Approximate values from a learned model for materials that may not exist (not calculations)

According to ML-r2SCAN+rVV10, amorphous S55Zn45 oxide (remark: a learned potential made the glass) has an energy of formation ΔE_f of -1.84 eV atom⁻¹.

According to ML-r2SCAN+rVV10, a-(ZrO2)0.464(SiO2)0.431(Al2O3)0.105 (remark: a learned potential made the glass) has an energy of formation ΔE_f of -3.27 eV atom⁻¹.

According to ML-r2SCAN+rVV10, a-B15Te32S53 (at.%) (remark: a learned potential made the glass) has an energy of formation ΔE_f of -0.16 eV atom⁻¹.

According to ML-r2SCAN+rVV10, a-(SiO2)0.857(Ga2O3)0.109(Al2O3)0.034 (remark: a learned potential made the glass) has an energy of formation ΔE_f of -2.78 eV atom⁻¹.

At the ML-r2SCAN+rVV10 level, a-Ge61Sb7Te32 (at.%) (remark: a learned potential made the glass) shows an energy of formation ΔE_f of 0.12 eV atom⁻¹.

According to ML-r2SCAN+rVV10, a-Ga4As21Te75 (at.%) (remark: a learned potential made the glass) has an energy of formation ΔE_f of 0.09 eV atom⁻¹.

According to ML-r2SCAN+rVV10, a-(HfO2)0.773(Y2O3)0.227 (remark: a learned potential made the glass) has an energy of formation ΔE_f of -3.77 eV atom⁻¹.

According to ML-r²SCAN, Fe86Nb7B7 metallic glass (at.%) (remark: a learned potential made the glass) has an energy of formation ΔE_f of 0.11 eV atom⁻¹.

At the ML-r2SCAN+rVV10 level, a-Si46N46O8 (at.%, 2.589 g/cm3) (remark: a learned potential made the glass) shows an energy of formation ΔE_f of -1.16 eV atom⁻¹.

At the ML-r2SCAN+rVV10 level, a-Ga2O3–SnO2–In2O3 (43.7 mol% Ga2O3, 41.3 mol% SnO2, 15.1 mol% In2O3) (remark: a learned potential made the glass) shows an energy of formation ΔE_f of -1.89 eV atom⁻¹.

According to ML-r2SCAN+rVV10, a-(GeO2)0.675(Al2O3)0.205(ZrO2)0.12 (remark: a learned potential made the glass) has an energy of formation ΔE_f of -2.36 eV atom⁻¹.

At the ML-r2SCAN+rVV10 level, amorphous H57Al43 oxynitride with 59% N (remark: a learned potential made the glass) shows an energy of formation ΔE_f of -1.58 eV atom⁻¹.

At the ML-r2SCAN+rVV10 level, amorphous Sn51Zn29Hf11Ag9 oxide (remark: a learned potential made the glass) shows an energy of formation ΔE_f of -1.90 eV atom⁻¹.

At the ML-r2SCAN+rVV10 level, a-(HfO2)0.599(ZrO2)0.271(Ta2O5)0.13 (remark: a learned potential made the glass) shows an energy of formation ΔE_f of -3.55 eV atom⁻¹.

According to ML-r2SCAN+rVV10, amorphous Mg69Ti31 oxide (remark: a learned potential made the glass) has an energy of formation ΔE_f of -3.08 eV atom⁻¹.

According to ML-r²SCAN, amorphous Zr33N47W20 (remark: a learned potential made the glass) has an energy of formation ΔE_f of -1.11 eV atom⁻¹.

At the ML-r2SCAN+rVV10 level, amorphous As62Ga20Al18 oxide (remark: a learned potential made the glass) shows an energy of formation ΔE_f of -1.91 eV atom⁻¹.

At the ML-r2SCAN+rVV10 level, amorphous Al60B29Si11 oxynitride with 50% N (remark: a learned potential made the glass) shows an energy of formation ΔE_f of -2.03 eV atom⁻¹.

At the ML-r²SCAN level, amorphous Fe58Pt32Nb10 (remark: a learned potential made the glass) shows an energy of formation ΔE_f of -0.13 eV atom⁻¹.

According to ML-r2SCAN+rVV10, amorphous Nb61Fe39 oxide (remark: a learned potential made the glass) has an energy of formation ΔE_f of -2.64 eV atom⁻¹.

At the ML-r2SCAN+rVV10 level, a-Ge58Te34Se8 (at.%) (remark: a learned potential made the glass) shows an energy of formation ΔE_f of 0.07 eV atom⁻¹.

According to ML-r2SCAN+rVV10, amorphous Pb63Ta37 oxide (remark: a learned potential made the glass) has an energy of formation ΔE_f of -2.18 eV atom⁻¹.

According to ML-r2SCAN+rVV10, a-Hf0.82Al0.18O1.77N0.093 (remark: a learned potential made the glass) has an energy of formation ΔE_f of -3.54 eV atom⁻¹.

At the ML-r2SCAN+rVV10 level, a-(Ta2O5)0.37(SiO2)0.493(CaO)0.137 (remark: a learned potential made the glass) shows an energy of formation ΔE_f of -3.04 eV atom⁻¹.